Rough figures, taken from calculations and perturbed at random.

Modelling a defect pair of a vacant N site and B replacing Ga in wurtzite gallium nitride with approximate HSE06 hybrid DFT, one finds that the E$_{bind}$ (neutral defects, energy cost of separating the pair) is about 0.6 eV.
The approximate r2SCAN meta-GGA value of the double acceptor level (−/2−) above E$_v$ for F on O's site next to La on Al's site in α-Al2O3 (R-3c) (remark: some electrons of F_O–La_Al(-2) may be the host's own) is about 6.43 eV.
For a system consisting of the In$_{0.5}$Al$_{0.5}$P/In$_{0.5}$Ga$_{0.5}$P(001) heterostructure with an interfacial P atom replaced by Bi (1.55×10¹⁴ cm⁻²), the approximate HSE06 hybrid DFT bulk-to-interface segregation energy ΔE$_{seg}$ (In$_{0.5}$Ga$_{0.5}$P bulk reference) is about 0.08 eV.
Note on cadmium in titanium at 900 K: segregation energy at the most favorable site with approximate r2SCAN meta-GGA is about -0.2 eV.
The approximate r2SCAN meta-GGA number for the migration energy in the (0 0 1) plane of Pd migration by the interstitial mechanism in ZnO (P63mc, wurtzite, charge +1, unpaired electrons: 1) is 0.40 eV.
Result for a defect pair of a vacant Mg site and F replacing O in B1 magnesium oxide, approximate PBE0 level, E$_{bind}$ ((F$_{\mathrm{O}}$-Va$_{\mathrm{Mg}}$)$^{2+}$ formed from F$_{\mathrm{O}}^{+}$ + Va$_{\mathrm{Mg}}^{+}$, energy cost of separating the pair): 0.1 eV.
Going by approximate r2SCAN meta-GGA, the E$_{bind}$ ((Mg$_{\mathrm{Zr}}$-Ta$_{\mathrm{Zr}}$)$^{2-}$ formed from Mg$_{\mathrm{Zr}}^{2-}$ + Ta$_{\mathrm{Zr}}^{0}$, energy cost of separating the pair) for a defect pair of Ta replacing Zr and Mg replacing Zr in monoclinic zirconia (P2$_1$/c) should be about 0.03 eV.
The value we adopt for the approximate r²SCAN (VASP, relaxed) n-SBH change of sample 2 of the interface between amorphous Ti$_{0.33}$(Si,Ge)0.67 and the underlying Si$_{0.5}$Ge$_{0.5}$ with B-for-Ge substitution in the film (site 9, adjacent to 7 Ti and 1 Si) is about -0.07 eV.
Question: For migration of the C$_{\mathrm{O}}$–Va$_{\mathrm{O}}$ pair in polar orthorhombic hafnium oxide (net charge 0), what is the highest TS energy among impurity hops in approximate r2SCAN meta-GGA? Answer: about 1.5 eV.
With exchange and correlation described by approximate r2SCAN meta-GGA, the E$_{bind}$ ((N$_{\mathrm{S}}$-Ta$_{\mathrm{Mo}}$)$^{-}$ formed from N$_{\mathrm{S}}^{0}$ + Ta$_{\mathrm{Mo}}^{-}$, energy cost of separating the pair) for a defect pair of Ta replacing Mo and N replacing S in 2H-molybdenum disulfide is 0.00 eV.
Our approximate r2SCAN meta-GGA estimate of the migration energy (E$_m$) for three-dimensional transport for vanadium diffusing interstitially in rhombohedral lithium tantalate (net charge +5) (remark: The lowest form's or the saddle's largest moves, in the smaller cell and then in HSE06, add up to over 0.8 Å, so HSE06's value is less sure) is about 2.9 eV.
We report the approximate r²SCAN+rVV10 with HSE06 band edges band offset VBM(MoSe$_2$) − VBM(Bi$_2$Te$_2$S) for a vertical Bi$_2$Te$_2$S/MoSe$_2$ heterostructure of monolayers (remark: this method failed a lab check: barrier for holes) as about -0.02 eV.
